## Fe4O(AsO4)2 in P-1
ML-DFT (r2SCAN) results
estimated volume deformation potential of the minimum direct band gap: 1.15 eV

## SrTcO2 in Cmcm
ML-r2SCAN+U results
estimated volume deformation potential of the minimum direct band gap: 1.18 eV

## CsKSb2W3O12 in P-1
ML-r2SCAN+U results
estimated volume deformation potential of the minimum direct band gap: 0.89 eV

## Cu2(OH)3F in P21/m
ML-r2SCAN+rVV10 results
estimated volume deformation potential of the minimum direct band gap: 0.66 eV